Ru$_{6}$SiV$_{5}$ (Cmmm, orthorhombic)
functional: ML-r²SCAN
electrical resistivity at 300 K: 78 μΩ cm

Sc2GaSn (Cmmm)
functional: ML-r²SCAN
electrical resistivity at 300 K: 29.6 μΩ cm

MnCu4In (P63mc)
functional: ML-PBEsol
electrical resistivity at 300 K: 16.9 μΩ cm

Ge$_{6}$LaMn$_{6}$ (Immm, orthorhombic)
functional: ML-r²SCAN
electrical resistivity at 300 K: 88 μΩ cm

HfMg$_{8}$Mn$_{12}$Ti (P3, trigonal)
functional: ML-r²SCAN
electrical resistivity at 300 K: 80 μΩ cm

ZrTi2Si3Mo2C (P21/m)
functional: ML-PBEsol
electrical resistivity at 300 K: 62 μΩ cm

AuReTa$_{2}$ (P4/nmm, tetragonal)
functional: ML-r²SCAN
electrical resistivity at 300 K: 20.6 μΩ cm

CoCu$_{7}$ (Fm$\bar{3}$m, cubic)
functional: ML-r²SCAN
electrical resistivity at 300 K: 4.7 μΩ cm